Estimates for ideal, clean interfaces

ML-r²SCAN+rVV10 gives a Na(110)/TiAl-terminated Ti3AlN(001) (antiperovskite type) stack (remark: this method has passed no lab check, and failed one on pairs that react) a work of separation (WoS) of 1.04 J/m^2.